1. SrPd₂O₅ (space group Cmce): ML-r2SCAN average phonon frequency 369 1/cm
2. Zr₃S₃N₂ (space group Cmc2₁): ML-r2SCAN average phonon frequency 289 1/cm
3. Na₂Mg₃O₄ (space group Immm): ML-r2SCAN average phonon frequency 341 1/cm
4. BaRbHgSe3 (space group Cmcm): ML-r²SCAN+rVV10 average phonon frequency 92 1/cm